Properties predicted by machine learning for possibly hypothetical materials (not calculations).

## (10-10)-oriented Ca8BeGa6SiGe4 surface in P3m1
ML-r²SCAN results
surface energy: 0.91 J m-2

## MgGe7N10 in Pc
ML-r²SCAN results
electron band mass: 0.275 mₑ

## NbSb2(20-1) on TaAs(101)
ML-r²SCAN+rVV10 results
remark: this method failed a lab check
work of separation per unit area: 1.80 J m-2

## (001)-oriented Bi24O37 surface in P1, from the bulk band edges
ML-r²SCAN results
ionization potential (IP): 4.95 eV

## Ba(O2)2 in C2/c
ML-r²SCAN results
free-carrier plasma frequency: 1.14 eV

## WSi2N4 monolayer supported on Ga(010)
ML-r²SCAN+rVV10 results
rigid work of separation: 0.26 J m-2

## CaNi on top of a-ZrO2
ML-r²SCAN results
remark: a learned potential made the glass; this method failed a lab check
effective work function of the metal on the dielectric: 3.57 eV

## NbCrN/Si(001) Schottky junction, with Pd segregated at the interface
ML-r²SCAN results
interface energy per unit area: 0.45 J m-2

## K2ScGaTe2Se2 in C2, Zn substitutional on Sc (Zn(Sc))
ML-HSE06 results
remark: further charges may be stable
ε(0/−) − Ev: 0.47 eV

## melt-quenched amorphous 36.2La2O3·58.2SiO2·5.7Sc2O3
an ML model of a learned potential results
volumetric mass density: 4.75 g/cm³

## ZrSe2 monolayer supported on In(101)
ML-r²SCAN+rVV10 with HSE06 band edges results
remark: this method failed a lab check
barrier height ΦBn: 0.21 eV

## CuAlTeSn in Cc
ML-r²SCAN results
electron band mass: 0.257 mₑ

## PdZrF6 in P-1
ML-r²SCAN+U results
electron band mass: 20.2 mₑ

## CaNiP2O7 in P21/c
ML-r²SCAN+U results
effective hole mass: 14.9 mₑ

## Cr(110) in contact with Hf-terminated SrHfO3(101) (orthorhombic perovskite structure)
ML-r²SCAN+rVV10 results
remark: this method failed a lab check
interface separation energy: 1.87 J m-2

## Ag2TlTaS4 in Pmn21, (010) surface
ML-r²SCAN+rVV10 results
ionization potential (IP): 5.85 eV

## Ca2ZrAl16BRh3 in P1
ML-r²SCAN results
free-carrier plasma frequency: 3.00 eV

## SrGa2Te2S2 in Cccm, (001) surface
ML-r²SCAN+rVV10 results
ionization potential (IP): 4.36 eV

## (110)-oriented FeIr2Si3 surface in P212121
ML-r²SCAN results
E_vac − EF: 5.05 eV

## (101)-oriented Sr5Mg5Br6O9 surface in P-1, from the bulk band edges
ML-r²SCAN+U results
ionization potential (IP): 5.47 eV

## SrTiO3(110)/SnSe(100) [Pnma] junction
ML-r²SCAN+rVV10 with HSE06 band edges results
valence-band edge of SrTiO3 above that of SnSe: -2.65 eV

## (102)-oriented Ga24NbB7N32 surface in P1, from the bulk band edges
ML-HSE06 results
ionization potential (IP): 4.78 eV

## melt-quenched amorphous 82.7SiO2·12.6SrO·4.7Al2O3
ML-r²SCAN results
remark: a learned potential made the glass
predicted gap with tail states: 4.52 eV

## amorphous In47Mo19Zr18Sn16 oxide
ML-r²SCAN+rVV10 results
remark: a learned potential made the glass
volumetric mass density: 6.36 g/cm³

## CsCr5S8 in C2/m
ML-r²SCAN results
electron band mass: 2.19 mₑ

## ordered Zn3In2Te4.5Se1.5 in Pmmn, neutral Se vacancy (V(Se)), in the selenium-rich limit
ML-r²SCAN results
ΔEf: 2.27 eV

## Nb3Ga/diamond(110) Schottky junction
ML-r²SCAN with HSE06 band edges results
remark: this method failed a lab check
barrier height ΦBn: 4.33 eV

## Ca2RhAu in P4/mmm
ML-r²SCAN results
bulk resistivity at room temperature: 10.2 μΩ·cm

## AlVSeO7 in Pnma
ML-r²SCAN results
modulus of rigidity: 47.5 GPa

## (110)-oriented Hg3Tm3Mg surface in I4mm
ML-r²SCAN results
surface energy: 1.04 J m-2

## Y5LaS6 in C2/m
ML-r²SCAN results
formation energy per atom: -2.30 eV per atom

## (110)-oriented MgPd2Al surface in Fm-3m
an ML model of the study of adsorption in HSE06+D4 (starting from r²SCAN's structures) results
ΔE_ads(CO) at the HSE06-D4 level: -1.07 eV